Q: What does ML-DFT-r2SCAN give for Na5Co2S5 [I4mm]?
A: The reflectance (650 nm) is 18 %.

Task: estimate the ML-r2SCAN+rVV10 shifted to the HSE06 gap result for rubidium tetraiodozincate [P2$_{1}$/c].
Answer: predicted onset above band gap 0.06 eV

Q: What does ML-DFT-r2SCAN give for ScZrV$_{2}$Bi$_{2}$ [I4mm]?
A: The interband ε2 (5 eV) is 10.

Q: What does ML-DFT-PBEsol give for Li$_{6}$Ca$_{27}$Ti$_{2}$O$_{34}$ [I4/mmm]?
A: The Young's modulus is 171 GPa.